Machine-learning estimates, not calculations

| Crystal | Theory | Remark | Result |
|---|---|---|---|
| YbHg(100) (Pm-3m)/KTaO3(100) (Pm-3m) | ML-r2SCAN+rVV10 | this method failed a lab check: work of separation | work of interfacial separation 1 J m⁻² |
| PtGeSe(010) (Pca2_1)/OsP2(101) (Pnnm) | ML-r2SCAN+rVV10 | - | work of interfacial separation 2.2 J m⁻² |
| TiSi2(001) (Cmcm)/SrCN2(11-20) (R-3m) | ML-r2SCAN+rVV10 | this method failed a lab check: work of separation | work of interfacial separation 0.9 J m⁻² |
| ZrO2(001) (P4_2/nmc)/LiC(011) (Immm) | ML-r2SCAN+rVV10 | - | work of interfacial separation 0.8 J m⁻² |
| Na2O(110) (Fm-3m)/KPrO2(10-14) (R-3m) | ML-r2SCAN+rVV10 | - | work of interfacial separation 0.8 J m⁻² |
| NdCd(111) (Pm-3m)/Hf(0001) (P6_3/mmc) | ML-r2SCAN+rVV10 | - | work of interfacial separation 2.7 J m⁻² |
| Pm-3m FeRh(110) on Fd-3m LaNi2(110) | ML-r2SCAN+rVV10 | - | work of interfacial separation 3.3 J m⁻² |
| Cr(111) (Im-3m)/NaBr(110) (Fm-3m) | ML-r2SCAN+rVV10 | this method failed a lab check: work of separation | work of interfacial separation 0.8 J m⁻² |
| Mo(110) (Im-3m)/RuTe2(110) (Pa-3) | ML-r2SCAN+rVV10 | this method failed a lab check: work of separation | work of interfacial separation 3.1 J m⁻² |
| MgPd(110) (Pm-3m)/Cu(111) (Fm-3m) | ML-r2SCAN+rVV10 | - | work of interfacial separation 2.9 J m⁻² |
| Pnma LaRhO3(001) on Pnma NdScO3(001) | ML-r2SCAN+rVV10 | - | work of interfacial separation 3.2 J m⁻² |
| HfMo2(110) (Fd-3m)/Pd(111) (Fm-3m) | ML-r2SCAN+rVV10 | - | work of interfacial separation 5.2 J m⁻² |
| Ag3Sn(100) (Pmmn)/ZnSe(110) (F-43m) | ML-r2SCAN+rVV10 | this method failed a lab check: work of separation | work of interfacial separation 0.6 J m⁻² |
| 4H SiC(11-20)/Ca3Ti2O7(110) (Cmc2_1) | ML-r2SCAN+rVV10 | - | work of interfacial separation 2 J m⁻² |
| TiB2(10-12) (P6/mmm)/BiCuS2(001) (Pnma) | ML-r2SCAN+rVV10 | this method failed a lab check: work of separation | work of interfacial separation 3 J m⁻² |
| Ti(0001) on WSi2(101) (molybdenum disilicide structure) | ML-r2SCAN+rVV10 | this method has passed no lab check, and failed one on pairs that react | work of separation (WoS) 4.5 J m⁻² |
| Fd-3m Si(100) on P-3m1 Nd2O3(0001) | ML-r2SCAN+rVV10 | - | work of interfacial separation 1.3 J m⁻² |
| Pm-3m NbIr3(100) on P-6m2 NbN(10-10) | ML-r2SCAN+rVV10 | - | work of interfacial separation 3.7 J m⁻² |
| Pm-3m ScPt3(100) on R-3 BiI3(0001) | ML-r2SCAN+rVV10 | this method failed a lab check: work of separation | work of interfacial separation 0.9 J m⁻² |
| ZnS(110) (F-43m)/TaRuSb(110) (F-43m) | ML-r2SCAN+rVV10 | - | work of interfacial separation 1.4 J m⁻² |
| Pd7Se2(001) (P2_1/c)/TaSb2(001) (C2/m) | ML-r2SCAN+rVV10 | - | work of interfacial separation 3.1 J m⁻² |
| ScB12(100) (Fm-3m)/Mg(10-10) (P6_3/mmc) | ML-r2SCAN+rVV10 | - | work of interfacial separation 2.7 J m⁻² |
| YGe3(010) (Cmcm)/Ac(111) (Fm-3m) | ML-r2SCAN+rVV10 | - | work of interfacial separation 2.4 J m⁻² |
| Im-3m Na(110) on P2/c ZnWO4(110) | ML-r2SCAN+rVV10 | this method failed a lab check: work of separation | work of interfacial separation 1.7 J m⁻² |